Surrogate-model predictions for possibly hypothetical materials:

Calculations on TiN(001) on SnO2(101) (rutile structure) with ML-r2SCAN+rVV10 (remark: this method failed a lab check) yield a work of separation of 2.23 J/m².

Calculations on Sc(0001)/NaF(001) (rock salt type) with ML-r2SCAN+rVV10 (remark: this method failed a lab check) yield a work of separation of 0.56 J/m².